Surrogate-model predictions

With estimated DFT (r2SCAN), we obtain for vacancy-mediated manganese diffusion on the silicon sublattice in SiC (silicon carbide) in F$\bar{4}$3m, cubic (3C, q = -2) a migration barrier of 3.75 eV.